Output of a DFT surrogate for real and hypothetical materials.

orthorhombic Ag<sub>2</sub>Sr<sub>5</sub>Ca<sub>4</sub> (Imma) by ML-r2SCAN => plasma frequency 2.5 eV